Estimates for ideal, clean interfaces

CdP2(100)/cubic PbTiO3(110) stack | ML-r2SCAN+rVV10 | work of separation 0.89 J/m²
ZrGe2(010)/MgIn2S4(100) stack | ML-r2SCAN+rVV10 (remark: this method failed a lab check: work of separation) | work of separation 1.44 J/m²